Output of a DFT surrogate for possibly hypothetical materials (not calculations).

compound  space group  theory  predicted band gap with SOC [eV]
SrMnTaO$_5$  No. 15  ML-HSE06 hybrid DFT  2.9